Neural-network predictions for known or invented materials:

SrAl (Pnma) by ML-r²SCAN -> resistivity ρ at 300 K 58 μΩ cm
Sr3CuIrO6 (C2/c), neutral O vacancy, O-rich by ML-r²SCAN -> formation energy E_f 3.61 eV
PaV2Ga6Si2BiO20 (C2221) by ML-r²SCAN+U -> effective mass of a hole (m*h) 20.2 m_e
Al0.625Ga0.375As0.9375Sb0.0625/AlAsSb (37.5% Sb) heterostructure (substrate: Si0.75Ge0.25(001)) by ML-HSE06 + spin-orbit coupling (remark: this method failed a lab check) -> CBM of the second layer relative to the first layer -0.22 eV
(31-3)-oriented Al5Au5Zn2 surface (C2/m) by ML-r²SCAN -> surface formation energy 0.93 J/m^2
P6/mmm ThIr5(0001) on a C2/c YNbO4(010) substrate by ML-r²SCAN+rVV10 (remark: this method failed a lab check) -> work of separation 1.48 J/m^2
MgCa2O3 (R3m), (11-20) surface by ML-r²SCAN -> ionization potential (IP) 4.18 eV
C16H14O2 (P21212), F at the O position by an ML model of the study of a defect (r²SCAN, against HSE06's band edges) (remark: further charges may be stable) -> defect formation energy at mid-gap under the most favorable growth conditions 1.66 eV
CaMg2S3 (Immm), evaluated at temperature T = 300 K by ML-r²SCAN -> lattice thermal conductivity without isotope scattering 5.6 W m-1 K-1
amorphous Zr73Nb17Hf10 oxide by ML-r²SCAN+rVV10 (remark: a learned potential made the glass) -> E 132 GPa
Hf4Sc14Ta3Rh2 (Amm2) by ML-r²SCAN -> shear modulus 41.1 GPa
(010)-oriented Zr2Zn2Al surface (Fdd2) by ML-r²SCAN -> electron work function 3.95 eV
Ba3CoC4 (C2/m) by ML-r²SCAN -> shear modulus 16.4 GPa
(010)-oriented AsP14S2 surface (Pc), from the bulk band edges by ML-HSE06 -> ionization potential (IP) 5.51 eV
Y6ZnTe3Se2 (C2/m) by ML-r²SCAN+rVV10 -> estimated band gap Eg 0.00 eV
InSiAs (Imm2), H interstitial defect by an ML model of the study of a defect (r²SCAN+rVV10, against HSE06's band edges) (remark: further charges may be stable) -> defect formation energy at mid-gap under the most favorable growth conditions 1.59 eV